compound	space group	functional	result
Li<sub>4</sub>ZnSn<sub>2</sub>HgSe<sub>8</sub>	I-4	ML-r2SCAN	r2SCAN high-frequency relative permittivity 5.86
KYZrO<sub>4</sub>	Pbcm	ML-PBEsol	ε<sub>∞</sub> 3.89
HgSrSiSe4	Ama2	ML-HSE06	ε<sub>∞</sub> 6.06
KGa<sub>5</sub>Te<sub>8</sub>	P2	ML-r2SCAN	r2SCAN high-frequency relative permittivity 8.5
Ba<sub>2</sub>HfO<sub>4</sub>	Fddd	ML-r2SCAN	ε<sub>∞</sub> 3.42
LaSnF7	P21	ML-r2SCAN	ε<sub>∞</sub> 2.14
BeP<sub>2</sub>O<sub>6</sub>	I-42d	ML-HSE06, on the structure from r²SCAN+U	ε<sub>∞</sub> 2.33
Th3NpO8	Fm-3	ML-r2SCAN	r2SCAN high-frequency relative permittivity 4.82
Tm<sub>3</sub>SiSe<sub>2</sub>Br<sub>3</sub>O<sub>9</sub>	P-1	ML-HSE06	ε<sub>∞</sub> 3.54
Cr(OH)F	P212121	ML-PBEsol+U	ε<sub>∞</sub> 3.55
CaYScO<sub>4</sub>	I4mm	ML-r2SCAN	ε<sub>∞</sub> 4.08
MgWMo<sub>2</sub>N<sub>6</sub>	R3m	ML-r²SCANh	ε<sub>∞</sub> 12.5
Mn2TaN3	Cmc21	ML-r2SCAN	ε<sub>∞</sub> 7.76
K4Zr2InSiO9	P-1	ML-r2SCAN	ε<sub>∞</sub> 3.50
MgBe<sub>3</sub>Te<sub>4</sub>	Ibam	ML-r²SCAN and r²SCAN+rVV10	ε<sub>∞</sub> 6.48
V<sub>2</sub>Mo<sub>2</sub>O<sub>11</sub>	R-3m	ML-r2SCAN	r2SCAN high-frequency relative permittivity 7.22
YbIn<sub>2</sub>O<sub>4</sub>Cl	P-1	ML-r²SCAN and HSE06	ε<sub>∞</sub> 3.60
HfP2Se6	C2	ML-r2SCAN	ε<sub>∞</sub> 7.15
Sn<sub>5</sub>Pd<sub>2</sub>Ti<sub>3</sub>O<sub>15</sub>	Pmm2	ML-r2SCAN	r2SCAN high-frequency relative permittivity 6.71
CsGa<sub>2</sub>RhSO<sub>5</sub>F<sub>4</sub>	I-4	ML-r2SCAN	r2SCAN high-frequency relative permittivity 2.76
lithium cerium selenide Li2CeSe3	Cm	ML-HSE06, on the structure from r²SCAN	HSE06 electronic dielectric constant 7.03
Sn<sub>15</sub>SiH<sub>64</sub>	P1	ML-r2SCAN	ε<sub>∞</sub> 2.77
Ag2GeTeS2	Imm2	ML-r²SCAN and r²SCAN+rVV10	ε<sub>∞</sub> 9.3
CaMoO4	Cmcm	ML-HSE06, on the structure from r²SCAN	HSE06 electronic dielectric constant 2.98
Lu<sub>8</sub>SiGe<sub>3</sub>O<sub>20</sub>	C2	ML-PBEsol+U	ε<sub>∞</sub> 3.85
Ti<sub>2</sub>SnS<sub>3</sub>O<sub>3</sub>	C2/m	ML-HSE06	ε<sub>∞</sub> 7.48
Na<sub>2</sub>Au<sub>2</sub>CBr<sub>3</sub>	C2	ML-HSE06	ε<sub>∞</sub> 4.25
SrTm<sub>2</sub>O<sub>4</sub>	Fd-3m	ML-HSE06	ε<sub>∞</sub> 3.35
RbGaH<sub>4</sub>	P3<sub>2</sub>21	ML-r²SCAN0	ε<sub>∞</sub> 2.54
Y<sub>3</sub>InGeS<sub>7</sub>	P6<sub>3</sub>	ML-HSE06	ε<sub>∞</sub> 6.81
NaCoPO4	P21/c	ML-r²SCAN+U and HSE06	ε<sub>∞</sub> 2.44
Y<sub>2</sub>AlO<sub>3</sub>N	I4mm	ML-HSE06	ε<sub>∞</sub> 4.66